Surrogate-model predictions

Formula  Theory  Remark  Work of separation [J/m²]
YMg (110)/K₂Se (111) interface  estimated r²SCAN+rVV10  this method failed a lab check: work of separation  0.41